ML-r2SCAN+rVV10 gives P41212 TeO2(110) on P-3m1 BaMg2P2(0001) (remark: this method failed a lab check) a work of separation (WoS) of 1.28 J/m².

ML-r2SCAN+rVV10 gives cubic InAs (110) covered by tetragonal AgAuF4 (101) (remark: this method failed a lab check) a work of separation (WoS) of 1.29 J/m².

ML-r2SCAN+rVV10 gives tetragonal Bi2O2Te (101) covered by hexagonal NbSe2 (0001) (remark: this method failed a lab check) a work of separation (WoS) of 0.52 J/m².

ML-r2SCAN+rVV10 gives 6H SiC (0001)B covered by tetragonal MgAs4 (100) (remark: this method failed a lab check) a work of separation (WoS) of 1.88 J/m².

ML-r2SCAN+rVV10 gives trigonal Sm2O2S (0001) covered by rhombohedral In6WO12 (11-20) (remark: this method failed a lab check) a work of separation (WoS) of 1.21 J/m².

ML-r2SCAN+rVV10 predicts that P63/mmc SrCuAs(10-10) on I4/mmm Ca2ZnN2(001), fit 3 (remark: this method failed a lab check) has a work of separation (WoS) of 0.88 J/m².

ML-r2SCAN+rVV10 gives cubic LiCl (100) covered by orthorhombic SrHfO3 (010) (remark: this method failed a lab check) a work of separation (WoS) of 1.17 J/m².

ML-r2SCAN+rVV10 gives F-43m LiZnP(110) on Cmcm SnSe(010) (remark: this method failed a lab check) a work of separation (WoS) of 0.52 J/m².

ML-r2SCAN+rVV10 gives monoclinic LaTaO4 (100) covered by cubic RbCl (100) (remark: this method failed a lab check) a work of separation (WoS) of 0.55 J/m².

ML-r2SCAN+rVV10 predicts that Fm-3m HfN(100) on P2/c ScTaO4(110), fit 2 (remark: this method failed a lab check) has a work of separation (WoS) of 1.73 J/m².

ML-r2SCAN+rVV10 predicts that trigonal MgO2H2 (0001) covered by hexagonal Cr2AlC (0001) (remark: this method failed a lab check) has a work of separation (WoS) of 0.50 J/m².

ML-r2SCAN+rVV10 gives P-3m1 Cs2PtC2(10-10) on I41/amd Zr9S2(110) (remark: this method failed a lab check) a work of separation (WoS) of 1.07 J/m².